Neural-network predictions for possibly hypothetical materials (not first-principles results)

1. ZrSi/CdTe(110): ML-r2SCAN energy per unit interface area 0.73 J/m²
2. BaGePrTaO6 (P-1), (1-11) surface: ML-r2SCAN meta-GGA (r2SCAN) adsorption energy for *H 0.47 eV
3. Bi(0001) on Ti-ended CaTiO3(010) (orthorhombic perovskite structure): ML-r²SCAN+rVV10 (remark: this method failed a lab check) work of separation W_sep 0.42 J/m²
4. CuGaBr4 (P-42c), Ga vacancy, in the growth that favours it most: ML-r²SCAN with HSE06 band edges (remark: further charges may be stable) midgap formation energy 1.01 eV